Surrogate-model predictions

1. Sc5Si3 (10-10) [P6_3/mcm] grown on TiAl (110) [P4/mmm]: surrogate r2SCAN+rVV10 work of separation 2.77 J/m²
2. Rh2P (110) [Fm-3m] grown on CuAlO2 (01-12) [R-3m]: surrogate r2SCAN+rVV10 (remark: this method failed a lab check: work of separation) work of separation 1.1 J/m²
3. LaCuOS (001) [P4/nmm] grown on SrMg2Sb2 (0001) [P-3m1]: surrogate r2SCAN+rVV10 work of separation 1.3 J/m²
4. CoGa3 (111) [P4_2/mnm] grown on BaI2 (001) [Pnma]: surrogate r2SCAN+rVV10 (remark: this method failed a lab check: work of separation) work of separation 0.5 J/m²
5. Fd-3m YNi2(110) on C2/m Ni3Sn4(20-1): surrogate r2SCAN+rVV10 work of separation 3.24 J/m²
6. Nb3S4 (10-10) [P6_3/m] grown on PdGa (100) [P2_13]: surrogate r2SCAN+rVV10 work of separation 1.59 J/m²
7. NbAs2 (20-1) [C2/m] grown on Al (100) [Fm-3m]: surrogate r2SCAN+rVV10 work of separation 1.89 J/m²
8. Mo3B2 (100) [P4/mbm] grown on HfGe2 (010) [Cmcm]: surrogate r2SCAN+rVV10 work of separation 3.79 J/m²
9. Ta2B (211) [I4/mcm] grown on TaB (001) [Cmcm]: surrogate r2SCAN+rVV10 work of separation 5.41 J/m²
10. P42/nmc HgI2(001) on Pnma AlO2H(100): surrogate r2SCAN+rVV10 work of separation 0.27 J/m²
11. PbTiO3 (100) [Pm-3m] grown on GeTe (100) [Fm-3m]: surrogate r2SCAN+rVV10 work of separation 0.68 J/m²
12. I4/mmm ZrH2(112) on Cmcm Nb2B3(111): surrogate r2SCAN+rVV10 work of separation 3 J/m²
13. MoB2 (01-12) [R-3m] grown on Ti9Se2 (100) [Pbam]: surrogate r2SCAN+rVV10 work of separation 4.98 J/m²
14. SrSn (010) [Cmcm] grown on In2Ge2O7 (010) [C2/m]: surrogate r2SCAN+rVV10 (remark: this method failed a lab check: work of separation) work of separation 1.89 J/m²
15. Ni3Ge (111) [Pm-3m] grown on Ho (0001) [P6_3/mmc]: surrogate r2SCAN+rVV10 work of separation 3.5 J/m²
16. Na3As (10-10) [P6_3/mmc] grown on BaNiF6 (11-20) [R-3m]: surrogate r2SCAN+rVV10 work of separation 2.08 J/m²
17. RuAl (111) [Pm-3m] grown on HgIn (10-14) [R-3m]: surrogate r2SCAN+rVV10 work of separation 3.1 J/m²
18. Im-3m Mo(110) on Fm-3m LaSb(100): surrogate r2SCAN+rVV10 work of separation 2.23 J/m²
19. Cr5B3 (001) [I4/mcm] grown on ZrIr3 (100) [Pm-3m]: surrogate r2SCAN+rVV10 work of separation 6.76 J/m²
20. TeO2 (100) [P4_12_12] grown on SrSi6N8 (010) [Imm2]: surrogate r2SCAN+rVV10 work of separation 1.64 J/m²
21. Pm-3m YPt3(111) on C2/m TaTe2(20-1): surrogate r2SCAN+rVV10 work of separation 1.25 J/m²
22. Ba2NF (01-12) [R-3m] grown on MgO (100) [Fm-3m]: surrogate r2SCAN+rVV10 work of separation 0.22 J/m²
23. Ta (110) bonded to Li2O (110): surrogate r2SCAN+rVV10 (remark: this method failed a lab check: a work of adhesion's change between two substrates) work of separation 2.05 J/m²
24. Fm-3m ScSe(100) on R-3m CaGa2As2(10-14): surrogate r2SCAN+rVV10 (remark: this method failed a lab check: work of separation) work of separation 0.87 J/m²
25. NiAl (110) bonded to TiO2-ended BaTiO3 (001): surrogate r2SCAN+rVV10 (remark: this method failed a lab check: a work of adhesion's change between two substrates) work of separation 1.62 J/m²
26. YbPd (111) [Pm-3m] grown on HoRh (110) [Pm-3m]: surrogate r2SCAN+rVV10 work of separation 2.43 J/m²
27. Pm-3m TmMg(100) on Fm-3m TiC(100): surrogate r2SCAN+rVV10 work of separation 2.55 J/m²
28. Fm-3m Au(111) on Fdd2 Au2O3(010): surrogate r2SCAN+rVV10 (remark: this method failed a lab check: work of separation) work of separation 1.93 J/m²
29. Ta (100) [Im-3m] grown on BiNbO4 (110) [Pnna]: surrogate r2SCAN+rVV10 (remark: this method failed a lab check: work of separation) work of separation 3.27 J/m²
30. AuSn (10-11) [P6_3/mmc] grown on BaTiF6 (11-20) [R-3m]: surrogate r2SCAN+rVV10 (remark: this method failed a lab check: work of separation) work of separation 0.32 J/m²
31. Ni3Ge (110) [Pm-3m] grown on InGaP2 (112) [P-4m2] [zincblende (110)]: surrogate r2SCAN+rVV10 (remark: this method failed a lab check: work of separation) work of separation 3.01 J/m²
32. P63mc ZnO(11-20) on I4/mmm K2HgO2(001): surrogate r2SCAN+rVV10 work of separation 0.89 J/m²